ML-r2SCAN meta-GGA gives Na2C2 (space group Immm) a shear modulus of elasticity of 16 GPa. ML-r2SCAN+rVV10 gives BaICl (space group Pnma) a shear modulus of elasticity of 14 GPa.